{"compound": "AlPd2", "space_group": "I4/mmm", "method": "ML-r2SCAN meta-GGA", "reflectivity at 650 nm [%]": 65.5}